Learned estimates of DFT results for materials that may not exist (not first-principles results):

When tetragonal Sr₅SiAu₄ in P4/mmm is calculated with ML-DFT-r2SCAN, the mean imaginary dielectric constant ε₂ due to interband transitions at wavelengths of 800 to 2500 nm is 21.